crystal; space group; method; electronic dielectric constant
O10Re2Y3; No. 136; ML-HSE06; 5.30
LiNbO3; No. 62; ML-r²SCAN; 5.33
As4InO12RhV; No. 4; ML-HSE06; 3.80
BrO6SiTmW; No. 14; ML-HSE06, on the structure from r2SCAN; 3.47